1. InLi₃Br₆ in C2/c, No. 15: ML-r²SCAN+rVV10 shifted to the HSE06 gap direct absorption onset at α = 10 μm⁻¹ 4.40 eV
2. TiNaCsO₃ in P4₂/mbc, No. 135: ML-r²SCAN shifted to the HSE06 gap direct absorption onset at α = 10 μm⁻¹ 5.70 eV